Machine-learning estimates, not calculations

ML-estimated r²SCAN gives the arsenic–vacancy pair moving on the oxygen sublattice in α-quartz SiO₂ (P3₂21) (q = -1) a migration barrier of 4.65 eV.
ML-HSE gives vanadium interstitial migration in monoclinic HfO₂ (P2₁/c) (q = +3) a migration barrier of 2.6 eV.
surrogate r²SCAN gives the tantalum–vacancy pair moving on the gold sublattice in fcc Au (Fm-3m) a migration barrier of 1.05 eV.
ML-estimated r²SCAN gives titanium interstitial migration in zinc blende ZnSe (F-43m) (q = 0) a migration barrier of 1.18 eV.
ML-estimated r²SCAN predicts that arsenic interstitial migration in bixbyite Y₂O₃ (Ia-3) (q = +5) has a migration barrier of 2.3 eV.
ML-HSE predicts that P migration by the interstitial mechanism in CdTe (F-43m) (zinc-blende, charge -1) has a migration barrier of 0.82 eV.
surrogate r²SCAN gives indium interstitial migration in tetragonal SnO (P4/nmm) (q = +3) a migration barrier of 0.8 eV.
surrogate HSE predicts that tungsten interstitial migration in ordered zinc blende GaInAs₂ (P-4m2) (q = +2) has a migration barrier of 1.03 eV.